# Surrogate-model predictions (not simulated directly)

When the (001) surface plane of Be3Al4O9 (space group #2) (from the bulk band edges) is calculated with ML-DFT-r2SCAN, the VBM depth below vacuum is 7.39 eV. We ran an ML model of a dielectric-dependent hybrid+SOC on the BaSnxGe1−xO3 (x = 0.5)/LaScO3 heterojunction, pseudomorphic on K0.5Na0.5TaO3(001) (remark: this method failed a lab check) and found that its VBO (BaSn0.5Ge0.5O3 relative to LaScO3) is -0.35 eV. When Sr4P2O(001) on Ge(100) is calculated with ML-r²SCAN+rVV10 with HSE06 band edges, the VBO (Sr4P2O relative to Ge) is -1.27 eV. When the (101) surface of MgAlTiS4 (space group Imma) is calculated with ML-DFT-r2SCAN, the VBM depth below vacuum is 4.08 eV.